Estimates, from a fitted model

# ML-estimated thermal conductivity [W/(m K)]
Nb5H5Se3 (#19): 15
LiYFeCl6: 1.2
BaGa2SiSe6 (#146): 0.65
Hf5In11Rh: 14
Cu3NbS2.9Se1.1: 2.9
AuP2: 2.7
Sr0.4Ca0.6F2: 4.1
NaGdSe2: 2.2